Estimates from a network trained on simulations (not first-principles results):

ML-r2SCAN+rVV10 gives the MoP(10-11) (P-6m2)/SrCu$_{2}$O$_{2}$(101) (I4$_{1}$/amd) interface a dipole potential step across the interface of 1.84 eV.

ML-r2SCAN+rVV10 gives the PtS$_{2}$(0001) (P-3m1)/Li$_{2}$Se(111) (Fm-3m) interface a dipole potential step across the interface of 0.60 eV.

ML-r2SCAN+rVV10 predicts that the InTe(111) (Fm-3m)/Bi$_{2}$O$_{2}$Te(101) (I4/mmm) interface has a dipole potential step across the interface of 0.75 eV.

ML-r2SCAN+rVV10 predicts that the LaGa$_{2}$(10-12) (P6/mmm)/ZrSiO$_{4}$(100) (I4$_{1}$/amd) interface has a dipole potential step across the interface of -0.54 eV.

ML-r2SCAN+rVV10 predicts that P41212 TeO2(101) on F-43m InP(100) has a dipole potential step across the interface of -0.44 eV.

ML-r2SCAN+rVV10 gives the LaH$_{2}$(111) (Fm-3m)/PbCl$_{2}$(001) (Pnma) interface a dipole potential step across the interface of -0.74 eV.

ML-r2SCAN+rVV10 gives the PtGe$_{2}$(010) (Pnnm)/MoSe$_{2}$(0001) (P6$_{3}$/mmc) interface a dipole potential step across the interface of 0.13 eV.

ML-r2SCAN+rVV10 gives the YSF(10-10) (P6$_{3}$/mmc)/Rb$_{2}$O(111) (Fm-3m) interface a dipole potential step across the interface of 1.98 eV.

ML-r2SCAN+rVV10 predicts that the TaN(10-10) (P-6m2)/MnTe(10-12) (P6$_{3}$/mmc) interface has a dipole potential step across the interface of 0.71 eV.

ML-r2SCAN+rVV10 gives the Ga$_{2}$AsP(100) (P-4m2) [zincblende (110)]/As$_{2}$Te$_{3}$(201) (C2/m) interface, fit 2 a dipole potential step across the interface of 0.36 eV.

ML-r2SCAN+rVV10 gives P4/mmm CuAu(001) on P4/nmm WO3(001) a dipole potential step across the interface of -1.90 eV.

ML-r2SCAN+rVV10 predicts that the RbTmS$_{2}$(0001) (R-3m)/WSe$_{2}$(0001) (P6$_{3}$/mmc) interface has a dipole potential step across the interface of -2.18 eV.

ML-r2SCAN+rVV10 gives the LiCl(100) (Fm-3m)/Gd$_{3}$NbO$_{7}$(010) (Cmcm) interface a dipole potential step across the interface of -0.23 eV.

ML-r2SCAN+rVV10 gives the NbN(100) (Fm-3m)/SnO$_{2}$(110) (P4$_{2}$/mnm) interface, fit 2 a dipole potential step across the interface of -2.78 eV.

ML-r2SCAN+rVV10 predicts that the CdSe(0001)A (P6$_{3}$mc)/MgBr$_{2}$(0001) (P-3m1) interface has a dipole potential step across the interface of 0.31 eV.

ML-r2SCAN+rVV10 gives the Al(110) (Fm-3m)/BaSnO$_{3}$(110) (Pm-3m) interface, fit 4 a dipole potential step across the interface of -0.23 eV.